{"formula": "amorphous B80Si20 oxide", "xc": "ML-r2SCAN+rVV10", "remark": "a learned potential made the glass", "elastic modulus [GPa]": 31}
{"formula": "amorphous Zn-Al-In-Sn-O (cation ratio Zn:Al:In:Sn = 45:21:19:15)", "xc": "ML-r2SCAN+rVV10", "remark": "a learned potential made the glass", "elastic modulus [GPa]": 111}
{"formula": "amorphous (Ti0.72Ge0.28)O2", "xc": "ML-r2SCAN+rVV10", "remark": "a learned potential made the glass", "elastic modulus [GPa]": 98}
{"formula": "amorphous P-La-Si-O (cation ratio P:La:Si = 51:31:18)", "xc": "ML-r2SCAN+rVV10", "remark": "a learned potential made the glass", "elastic modulus [GPa]": 57}
{"formula": "amorphous Sc-Nb-Bi-O (cation ratio Sc:Nb:Bi = 55:30:15)", "xc": "ML-r2SCAN+rVV10", "remark": "a learned potential made the glass", "elastic modulus [GPa]": 104}
{"formula": "amorphous Si/Nb-doped HfO2 (13 cation % Si and 10 cation % Nb)", "xc": "ML-r2SCAN+rVV10", "remark": "a learned potential made the glass", "elastic modulus [GPa]": 129}
{"formula": "amorphous barium-silicon-antimony (47 at.% Ba, 46 at.% Si and 7 at.% Sb)", "xc": "ML-r2SCAN+rVV10", "remark": "a learned potential made the glass", "elastic modulus [GPa]": 32}
{"formula": "amorphous Hf-Nb-Si-Zr-O (cation ratio Hf:Nb:Si:Zr = 34:24:23:19)", "xc": "ML-r2SCAN+rVV10", "remark": "a learned potential made the glass", "elastic modulus [GPa]": 100}
{"formula": "amorphous Si-Mg-Ca-O (cation ratio Si:Mg:Ca = 51:43:6)", "xc": "ML-r2SCAN+rVV10", "remark": "a learned potential made the glass", "elastic modulus [GPa]": 91}
{"formula": "amorphous Sc-Al-Hf-O (cation ratio Sc:Al:Hf = 52:29:19)", "xc": "ML-r2SCAN+rVV10", "remark": "a learned potential made the glass", "elastic modulus [GPa]": 143}
{"formula": "amorphous Co71P15Sr14", "xc": "ML-r2SCAN", "remark": "a learned potential made the glass; the modulus is about 15% above a fully relaxed glass's", "elastic modulus [GPa]": 88}
{"formula": "amorphous Zn-In-Mg-Sn-O (cation ratio Zn:In:Mg:Sn = 37:25:21:17)", "xc": "ML-r2SCAN+rVV10", "remark": "a learned potential made the glass", "elastic modulus [GPa]": 111}
{"formula": "amorphous gallium-tellurium-selenium (5 at.% Ga, 6 at.% Te and 89 at.% Se)", "xc": "ML-r2SCAN+rVV10", "remark": "a learned potential made the glass", "elastic modulus [GPa]": 13}
{"formula": "amorphous Hf59La41 oxynitride with 28% N", "xc": "ML-r2SCAN+rVV10", "remark": "a learned potential made the glass", "elastic modulus [GPa]": 111}
{"formula": "amorphous Hf-Ta-Si-O (cation ratio Hf:Ta:Si = 57:35:8)", "xc": "ML-r2SCAN+rVV10", "remark": "a learned potential made the glass", "elastic modulus [GPa]": 119}
{"formula": "amorphous Ti68Ni32 oxide", "xc": "ML-r2SCAN+rVV10", "remark": "a learned potential made the glass", "elastic modulus [GPa]": 122}
{"formula": "zirconium-hafnium glass (95 at.% Zr and 5 at.% Hf)", "xc": "ML-r2SCAN", "remark": "a learned potential made the glass; the modulus is about 15% above a fully relaxed glass's", "elastic modulus [GPa]": 63}
{"formula": "amorphous Sn-Zn-Ga-O (cation ratio Sn:Zn:Ga = 45:37:18)", "xc": "ML-r2SCAN+rVV10", "remark": "a learned potential made the glass", "elastic modulus [GPa]": 118}
{"formula": "nickel-zirconium-titanium-phosphorus glass (44 at.% Ni, 28 at.% Zr, 16 at.% Ti and 12 at.% P)", "xc": "ML-r2SCAN", "remark": "a learned potential made the glass; the modulus is about 15% above a fully relaxed glass's", "elastic modulus [GPa]": 117}
{"formula": "amorphous Co57B22Si21", "xc": "ML-r2SCAN", "remark": "a learned potential made the glass; the modulus is about 15% above a fully relaxed glass's", "elastic modulus [GPa]": 203}
{"formula": "amorphous germanium-arsenic-antimony-tellurium (40 at.% Ge, 12 at.% As, 9 at.% Sb and 39 at.% Te)", "xc": "ML-r2SCAN+rVV10", "remark": "a learned potential made the glass", "elastic modulus [GPa]": 31}
{"formula": "amorphous Si-B-P-O (cation ratio Si:B:P = 61:27:12)", "xc": "ML-r2SCAN+rVV10", "remark": "a learned potential made the glass", "elastic modulus [GPa]": 50}
{"formula": "amorphous In36Zn28Hf20Sn16 oxide", "xc": "ML-r2SCAN+rVV10", "remark": "a learned potential made the glass", "elastic modulus [GPa]": 115}
{"formula": "amorphous Si76Y24 oxynitride with 36% N", "xc": "ML-r2SCAN+rVV10", "remark": "a learned potential made the glass", "elastic modulus [GPa]": 123}